These calculated values have been blurred a little, so none is exact

According to approximate HSE06, Sc substituting for Hf and Sc at a site normally held by Hf on neighbouring sites in HfO2 [Pca21] has a binding energy with pair and constituents neutral of 0.88 eV.